ML-r²SCAN+rVV10 predicts that Y–Te–Se glass (27 at.% Y, 9 at.% Te and 64 at.% Se) (remark: a learned potential made the glass) has a density ρ of 5.14 g/cc.
ML-DFT-r2SCAN predicts that largely disordered Tl₃Zr/a-ZrO₂ (remark: a learned potential made the glass) has a work of adhesion Wad for rigid separation of 1.61 J/m2.
ML-DFT-PBEsol gives intermetallic CuNiV₂ (space group P4/nmm) a bulk modulus of 210 GPa.
ML-r²SCAN with HSE06 band edges predicts that F-terminated diamond (110) covered by PdCu (remark: this method failed a lab check) has a Schottky barrier to the conduction band of 1.01 eV.